KAl₄Ni₂NO₁₁; ML-estimated static dielectric constant; 9
RuC₂I₂O₂; ML-estimated static dielectric constant; 4.9
EuCuO3; ML-estimated static dielectric constant; 21
Cs₄WO₄; ML-estimated static dielectric constant; 8